Surrogate-model predictions (not calculations):

We ran ML-r²SCAN with HSE06 band edges on a Co2P/GaN (0001) Schottky contact (remark: this method failed a lab check) and found that its electron barrier is 0.91 eV.

We ran ML-r²SCAN on a learned potential's paths on O vacancy hopping in monoclinic ordered Si0.75Sn0.25O2 in P2 (ion charge: -2, path: the easiest) and found that its migration barrier is 1.21 eV.

When tetragonal SrHgTi2O6 in P42mc is calculated with ML-DFT (r2SCAN), the hole mass is 1.51 m_e.

When monoclinic ZnAl2Te2S2(100) in C2 is calculated with ML-DFT (r2SCAN), the surface energy is 0.52 J/m2.

We ran ML-r²SCAN+rVV10 on amorphous Ag0.08Ge0.11Te0.43Se0.38 (remark: a learned potential made the glass) and found that its Young's modulus is 21.6 GPa.

When monoclinic SrLa3Sn4Pt4(010) in C2/m is calculated with ML-DFT (r2SCAN), the adsorption energy of F by r2SCAN is -2.46 eV.

We ran ML-HSE06 + spin-orbit coupling on the junction between Al0.0625In0.9375As and AlP (substrate: GaSb(001)) (remark: this method failed a lab check) and found that its electron barrier from the first layer into the second is 0.40 eV.

We ran ML-r²SCAN+rVV10 on amorphous Hf0.43Lu0.38Al0.19O1.715 (remark: a learned potential made the glass) and found that its Young's modulus is 137 GPa.

We ran ML-HSE06 + spin-orbit coupling on InAs/GaAs0.125Sb0.875 on ZnTe(001) (remark: this method failed a lab check) and found that its hole barrier from the first layer into the second is -0.54 eV.

We ran ML-DFT (r2SCAN) on the (111) surface of GdIn3 in Pm-3m and found that its adsorption energy of HCOO by r2SCAN is -2.69 eV.

When amorphous BMgOxNy (B:Mg = 76:24, O:N = 79:21) is calculated with ML-DFT (r2SCAN) (remark: a learned potential made the glass), the static dielectric constant is 5.63.

When orthorhombic CuTi7(001) in Pmma is calculated with ML-DFT (r2SCAN), the adsorption energy of H by r2SCAN is -1.18 eV.

When H_i in kesterite AgCuZnSnSe4 is calculated with ML-r²SCAN+rVV10 with HSE06 band edges (remark: further charges may be stable), the transition level above valence band (+1/0) is 0.70 eV.

We ran ML-HSE06 + spin-orbit coupling on In0.625Al0.25Ga0.125As/In0.625Ga0.375P on GaAs(001) (remark: this method failed a lab check) and found that its hole barrier from the first layer into the second is 0.51 eV.

When crystalline NbZrN2 on amorphous Al2O3 is calculated with ML-DFT (r2SCAN) (remark: a learned potential made the glass), the unrelaxed work of separation is 1.16 J/m².

We ran ML-RPBE on monoclinic CaSc2Zn3BiSb2(10-1) in C2 and found that its adsorption energy of OH by RPBE is -1.50 eV.

We ran ML-DFT (r2SCAN) on a Re3Hf/a-SiO2 gate stack (remark: a learned potential made the glass; this method failed a lab check) and found that its effective work function is 3.94 eV.

When bilayer MnTe2 is calculated with ML-r²SCAN+rVV10 (remark: this method failed a lab check), the work of separation is 0.384 J/m².

We ran ML-r²SCAN+rVV10 on the NbP (001) (I41md)/GeSb2Te4 (0001) (R-3m) interface (remark: this method failed a lab check) and found that its work of separation is 2.24 J/m².

When the junction between Ga0.75Al0.25N and ZnO (substrate: Al0.1875Ga0.8125N(0001)) is calculated with ML-HSE06 + spin-orbit coupling (remark: this method failed a lab check), the hole barrier from the first layer into the second is -0.29 eV.

When a crystalline Zr3HfN4/a-HfO2 gate stack, interfacial oxygen 4.5 nm⁻² is calculated with ML-DFT (r2SCAN) (remark: a learned potential made the glass; this method failed a lab check), the effective work function is 4.05 eV.

When a neutral Ga vacancy in Lu2AgGa in Fm-3m (Ga-rich) is calculated with ML-DFT (r2SCAN), the formation energy is 2.63 eV.

When Rh (111) on NaTaO3 (120) (orthorhombic perovskite structure) is calculated with ML-r²SCAN+rVV10 with HSE06 band edges, the electron barrier is 0.72 eV.

We ran ML-r²SCAN+rVV10 with HSE06 band edges on P63/mmc K3Bi(0001) on R-3m RbLaO2(10-11) and found that its valence offset (film less substrate) is 2.88 eV.